Surrogate-model predictions

## cubic ThN (110)/cubic LaAlO3 (110) junction
ML-predicted r2SCAN+rVV10 results
remark: this method failed a lab check: work of separation
work of separation: 2.6 J/m²

## cubic MgAu (110)/tetragonal TiAlN2 (110) [rock salt (100)] junction
ML-predicted r2SCAN+rVV10 results
work of separation: 1.2 J/m²

## body-centered cubic Nb (111)/orthorhombic AgCuS (001) junction
ML-predicted r2SCAN+rVV10 results
remark: this method failed a lab check: work of separation
work of separation: 3.6 J/m²

## hexagonal WC (11-20)/monoclinic Ta6S (100) junction
ML-predicted r2SCAN+rVV10 results
work of separation: 4.3 J/m²

## hexagonal Pt2Ge (10-10)/cubic HfC (100) junction
ML-predicted r2SCAN+rVV10 results
work of separation: 2.9 J/m²

## orthorhombic Y3Ge5 (001)/hexagonal AlB2 (10-11) junction
ML-predicted r2SCAN+rVV10 results
work of separation: 1.8 J/m²

## Au(001) on Nb2C(01−11) (anti-CdI2 structure)
ML-predicted r2SCAN+rVV10 results
remark: this method has passed no lab check, and failed one on pairs that react
work of separation: 3.3 J/m²

## body-centered cubic W (100)/cubic LiBr (100) junction
ML-predicted r2SCAN+rVV10 results
remark: this method failed a lab check: work of separation
work of separation: 0.6 J/m²

## cubic LaS (100)/cubic LuS (100) junction
ML-predicted r2SCAN+rVV10 results
work of separation: 0.8 J/m²

## Sb (0001) deposited on CaZrO3 (001)
ML-predicted r2SCAN+rVV10 results
remark: this method failed a lab check: a work of adhesion's change between two substrates
work of separation: 0.4 J/m²

## cubic Ti2C (111)/body-centered cubic W (110) junction
ML-predicted r2SCAN+rVV10 results
work of separation: 5.9 J/m²

## tetragonal GeO2 (110)/cubic SrF2 (110) junction
ML-predicted r2SCAN+rVV10 results
work of separation: 0.7 J/m²

## trigonal Te (10-10)/monoclinic As2Se3 (010) junction
ML-predicted r2SCAN+rVV10 results
work of separation: 0.3 J/m²

## trigonal Ti2O (0001)/tetragonal CuBSe2 (110) junction
ML-predicted r2SCAN+rVV10 results
remark: this method failed a lab check: work of separation
work of separation: 2.9 J/m²

## Ce (001) deposited on rock salt-structured TaN (001)
ML-predicted r2SCAN+rVV10 results
remark: this method has passed no lab check, and failed one on pairs that react
work of separation: 2.2 J/m²

## trigonal TiS2 (0001)/rhombohedral KLuS2 (10-11) junction
ML-predicted r2SCAN+rVV10 results
work of separation: 0.3 J/m²

## rhombohedral LiTaO3 (11-20)/cubic Si (111) junction
ML-predicted r2SCAN+rVV10 results
work of separation: 1.8 J/m²

## pyrite-type PdSb2 (100)/cubic SrTl (100) junction
ML-predicted r2SCAN+rVV10 results
work of separation: 1.6 J/m²

## Be (0001) deposited on TaN-terminated Ta2N (10−11)
ML-predicted r2SCAN+rVV10 results
remark: this method has passed no lab check, and failed one on pairs that react
work of separation: 2.7 J/m²

## Pm-3m Ti3AlN(110) on Fddd TiSi2(001)
ML-predicted r2SCAN+rVV10 results
work of separation: 4 J/m²

## orthorhombic ZrGeTe4 (010)/tetragonal CdSnP2 (110) junction
ML-predicted r2SCAN+rVV10 results
work of separation: 0.3 J/m²

## Ga (010) deposited on YF3 (010)
ML-predicted r2SCAN+rVV10 results
remark: this method failed a lab check: a work of adhesion's change between two substrates
work of separation: 0.2 J/m²

## hexagonal MgB2 (10-11)/hexagonal Ta5N6 (0001) junction
ML-predicted r2SCAN+rVV10 results
work of separation: 2.7 J/m²

## cubic BP (111)B/ilmenite-type CaSnO3 (0001) junction
ML-predicted r2SCAN+rVV10 results
work of separation: 0.9 J/m²

## C2/m NbSb2(20-1) on Fd-3m LuRh2(100)
ML-predicted r2SCAN+rVV10 results
work of separation: 2.7 J/m²

## cubic YZn (111)/orthorhombic Rb2P3 (001) junction
ML-predicted r2SCAN+rVV10 results
remark: this method failed a lab check: work of separation
work of separation: 0.8 J/m²

## monoclinic Co2Al9 (001)/body-centered cubic W (100) junction
ML-predicted r2SCAN+rVV10 results
work of separation: 5.2 J/m²

## hexagonal InN (10-10)/ReO3-type ScF3 (100) junction
ML-predicted r2SCAN+rVV10 results
work of separation: 1 J/m²

## MgCu2-type HfMo2 (100)/tetragonal Cs2HgO2 (001) junction
ML-predicted r2SCAN+rVV10 results
remark: this method failed a lab check: work of separation
work of separation: 1.4 J/m²

## F-43m DyNiSb(100) on R-3m NaRhO2(10-14)
ML-predicted r2SCAN+rVV10 results
work of separation: 2.2 J/m²

## full-Heusler Co2FeSi (111)/orthorhombic AuSn4 (001) junction
ML-predicted r2SCAN+rVV10 results
work of separation: 2.8 J/m²

## Pm-3m Ni3Si(111) on Im-3m Ta(100)
ML-predicted r2SCAN+rVV10 results
work of separation: 4.6 J/m²